Properties predicted by machine learning for real and hypothetical materials.

With ML-r2SCAN meta-GGA, we obtain for amorphous Ge50As4Te46 (remark: a learned potential made the glass) a dielectric constant κ (static) of 31.0.
Calculations on the C2/c Ta2O5 (111)/Fm-3m K2SnCl6 (100) interface with ML-r2SCAN+rVV10 with HSE06 band edges yield a band offset VBM(Ta2O5) − VBM(K2SnCl6) of -0.17 eV.